Machine-learning estimates, not calculations

crystal & space group & case & method & migration barrier [eV] \\
\hline
SiC & P63mc & Mg migration by the vacancy mechanism, 4H, on Si's site, paired with a vacancy of Si, charge -1 & surrogate HSE06 & 4.57 \\